formula  space group  case  functional  result
GaBAs2  R3m  temperature: 300  ML-r2SCAN  mean lattice thermal conductivity with one isotope of each element at 300 K by the Boltzmann equation in r2SCAN 63 W/(m K)
Ag2HgSiTe3S  Cm  -  ML-r2SCAN  mean lattice thermal conductivity with one isotope of each element at 300 K by the Boltzmann equation in r2SCAN 0.38 W/(m K)
Hf2O2SeS  P21  T = 300 K  ML-r2SCAN  isotopically pure lattice thermal conductivity 7.9 W/(m K)
DyTm3O6  Cm  temperature: 300  ML-r2SCAN  mean lattice thermal conductivity with one isotope of each element at 300 K by the Boltzmann equation in r2SCAN 9.0 W/(m K)
KZnSb  P63/mmc  -  ML-r2SCAN  mean lattice thermal conductivity with one isotope of each element at 300 K by the Boltzmann equation in r2SCAN 3.16 W/(m K)
NdAuSn  F-43m  T = 300 K  ML-r2SCAN  isotopically pure lattice thermal conductivity 4.0 W/(m K)
Rb2SiTe3O12  R-3m  at 300 K  ML-r2SCAN  isotopically pure lattice thermal conductivity 3.9 W/(m K)
Zn3CoS4  P-43m  -  ML-r2SCAN  mean lattice thermal conductivity with one isotope of each element at 300 K by the Boltzmann equation in r2SCAN 36 W/(m K)
Mg(VO)2(PO4)2  C2/m  T = 300 K  ML-r2SCAN+U  isotopically pure lattice thermal conductivity 7.6 W/(m K)
TlRh2Se3  P-3m1  at 300 K  ML-r2SCAN  isotopically pure lattice thermal conductivity 2.52 W/(m K)
NdVN3  P21/c  temperature: 300  ML-r2SCAN  mean lattice thermal conductivity with one isotope of each element at 300 K by the Boltzmann equation in r2SCAN 5.2 W/(m K)
As2O5  P41212  T = 300 K  ML-r2SCAN  isotopically pure lattice thermal conductivity 5.0 W/(m K)
RaSnAs2  I-42d  temperature: 300  ML-r2SCAN+rVV10  mean lattice thermal conductivity with one isotope of each element at 300 K by the Boltzmann equation in r2SCAN 0.77 W/(m K)
NaSm3Ti2P2O14  P3m1  -  ML-r2SCAN  mean lattice thermal conductivity with one isotope of each element at 300 K by the Boltzmann equation in r2SCAN 1.87 W/(m K)
ScO(NO3)  I4  T = 300 K  ML-r2SCAN  isotopically pure lattice thermal conductivity 2.15 W/(m K)
AgZn2AlTeS3  Pmn21  -  ML-r2SCAN  mean lattice thermal conductivity with one isotope of each element at 300 K by the Boltzmann equation in r2SCAN 2.59 W/(m K)